Estimated by a model fitted to DFT

[surrogate HSE06] β-Si3N4 (#176), antimony interstitial migration, charge state +1: migration barrier = 0.1 eV
[surrogate HSE06] rutile TiO2 (P42/mnm), Lu on Ti's site next to a vacancy of Ti (remark: shallow levels aren't counted): transition level above valence band (-1/-5) = 1.16 eV
[surrogate HSE06] Si2N2O (Cmc21), Cl on N's site next to P on Si's site: binding energy (positive if they attract) (Cl_N(-2) + P_Si(-1) → Cl_N–P_Si(-3)) = 1.26 eV
[ML-estimated HSE06] MgO (Fm-3m), Zn on Mg's site next to interstitial Ni (remark: shallow levels aren't counted): transition level above valence band (0/-1) = 6.11 eV
[ML-predicted HSE06] polar orthorhombic HfO2 (#29), Re_Hf-Al_Hf associate (remark: shallow levels aren't counted): transition level above valence band (+3/+2) = 0.47 eV
[ML-estimated HSE06] Ge, Va_Ge-Bi_Ge associate: binding energy (positive if they attract) (Bi_Ge(+1) + v_Ge(-4) → Bi_Ge–v_Ge(-3)) = 1.75 eV
[ML-estimated HSE06] monoclinic ZrO2 (#14), Ni_i-Cl_O associate: binding energy (positive if they attract) (Cl_O(+1) + Ni_i(0) → Cl_O–Ni_i(+1)) = 0.37 eV
[estimated r2SCAN] bulk 2H-WSe2 (#194), arsenic interstitial migration, charge state 0: migration barrier = 0.89 eV
[surrogate HSE06] zinc-blende BAs (#216), vacancy-mediated manganese diffusion on the boron sublattice, charge state -1: migration barrier = 3.69 eV
[ML-predicted HSE06] GaAs, Li_i-Cl_As associate (remark: shallow levels aren't counted): transition level above valence band (+3/+1) = 0.56 eV
[ML-predicted HSE06] CuAu-I ordered InGaAs2 (P-4m2), Si on In's site next to Y on In's site, an ordered alloy: binding energy (positive if they attract) (Si_In(+1) + Y_In(0) → Si_In–Y_In(+1)) = 0.04 eV
[ML-estimated HSE06] rutile SnO2 (P42/mnm), Fe on Sn's site next to interstitial vanadium (V, which isn't a vacancy): binding energy (positive if they attract) (Fe_Sn(0) + vanadium_i(+3) → Fe_Sn–vanadium_i(+3)) = 0.52 eV
[estimated HSE06] C (Fd-3m), O on C's site next to interstitial C: binding energy (positive if they attract) (O_C(+1) + C_i(0) → O_C–C_i(+1)) = 4.61 eV
[ML-estimated HSE06] rhombohedral LaAlO3 (R-3c), La on Al's site next to Li on Al's site: binding energy (positive if they attract) (La_Al(0) + Li_Al(+1) → La_Al–Li_Al(+1)) = 0.77 eV
[ML-HSE06] monoclinic Ga2O3, Zr_Ga-Mo_Ga associate (remark: shallow levels aren't counted): transition level above valence band (+2/+1) = 2.76 eV
[ML-predicted HSE06] 3C-SiC (#216), vacancy-mediated arsenic diffusion on the carbon sublattice, charge state +1: migration barrier = 5.85 eV